Estimated by a model fitted to DFT

[surrogate HSE06] hafnon (HfSiO4), Nb_{Si}–Te_{O} pair (remark: shallow levels aren't counted): triple acceptor level (-2/-3) above Ev = 6.86 eV
[estimated HSE06] cubic ZnTe, Se_{Te}–Si_{Zn} pair (remark: shallow levels aren't counted): transition level (0/-2) above Ev = 2.2 eV
[ML-predicted r2SCAN] CoSi2 (Fm-3m), P migration by the vacancy mechanism, fluorite-type, on Co's site, paired with a vacancy of Co: migration barrier = 2.83 eV
[ML-predicted r2SCAN] HfZrO4 (Pc), Au migration by the interstitial mechanism, ordered ferroelectric, charge +2: migration barrier = 1.67 eV
[ML-predicted HSE06] monoclinic HfO2 (P21/c), F on O's site next to interstitial Ni: E_bind ((F_{O}-Ni_{i})⁻¹ from F_{O}⁺¹ + Ni_{i}⁻², isolated defects minus complex) = 1.02 eV
[ML-estimated HSE06] Si-I, F_{i}–Mn_{i} pair: E_bind ((F_{i}-Mn_{i})⁺² from F_{i}⁺¹ + Mn_{i}⁺¹, isolated defects minus complex) = 0.39 eV
[ML-estimated HSE06] baddeleyite (ZrO2), Al_{Zr}–Cr_{i} pair (remark: shallow levels aren't counted): double donor level (+2/+1) above Ev = 2.29 eV
[ML-predicted HSE06] ZrSiO4 (I4_1/amd, tetragonal), Mg_{Zr}–Na_{Si} pair (remark: shallow levels aren't counted): double acceptor level (-1/-2) below Ec = 4.58 eV
[estimated HSE06] C-type Sc2O3, Al_{Sc}–Cr_{i} pair (remark: shallow levels aren't counted): double acceptor level (-1/-2) above Ev = 5.54 eV
[ML-predicted r2SCAN] zinc-blende GaAs, Pd hopping between interstitial positions, 1+ charge state: migration barrier = 0.29 eV
[surrogate HSE06] InGaZnO4 (P2/m), Al on In's site next to La on Zn's site, an ordered alloy: E_bind ((Al_{In}-La_{Zn})⁺¹ from Al_{In}⁰ + La_{Zn}⁺¹, isolated defects minus complex) = 0.23 eV
[ML-estimated HSE06] diamond-cubic Ge, Ba_{Ge}–Ni_{i} pair (remark: shallow levels aren't counted): donor level (+1/0) above Ev = 0.16 eV
[ML-estimated HSE06] sapphire (Al2O3), Se_{O}–Sn_{Al} pair: E_bind ((Se_{O}-Sn_{Al})⁺¹ from Se_{O}⁰ + Sn_{Al}⁺¹, isolated defects minus complex) = 0.35 eV
[estimated r2SCAN] wurtzite GaN, Ni hopping between interstitial positions, 3+ charge state: migration barrier = 1.36 eV
[surrogate HSE06] alpha-SnO, Na_{Sn}–Be_{i} pair: E_bind (Fermi energy at the conduction band edge, isolated defects minus complex) = 0.9 eV
[estimated HSE06] zinc-blende GaSb, Co hopping between interstitial positions, neutral charge state: migration barrier = 0.24 eV